Estimates, from a fitted model

Columns: ML-estimated energy gap [eV]; ML-estimated thermal conductivity [W/(cm K)]; ML-estimated energy of formation [eV/at.]; ML-estimated Debye temperature θ_D [K]; ML-estimated volume modulus [GPa]
La3BeAlS7 3.19 0.0133 -2.05 308 63
RbAsS3Cd [P2_1/c] 2.50 0.0074 -0.76 185 21
SrAlBiTe4 0.81 0.00498 -0.81 165 27
Zn0.9Mg0.1SiAs2 1.83 0.089 -0.26 340 74
Y2Cd(SO)2 3.23 0.0404 -2.68 321 100
Ba2PrAg5S6 1.91 0.00467 -1.21 218 54
Si0.25Sn0.75 0.42 0.097 0.02 248 55
TbN0.99O0.01 1.49 0.106 -1.84 458 170
Na2CS3 3.55 0.0161 -0.72 249 19
Ba4Eu4Cu3PtO15 1.96 0.0225 -2.50 313 110
CoFeTeO6 1.93 0.092 -1.36 557 200
CaS3 2.41 0.0228 -1.25 323 42
Sn3As4 0.58 0.125 -0.10 237 48
LiGdZnS3 3.17 0.0139 -1.71 299 56
Ba3BiFeO9Te 2.10 0.0167 -2.23 348 130
SiC0.9P0.1 2.67 0.98 -0.37 1037 200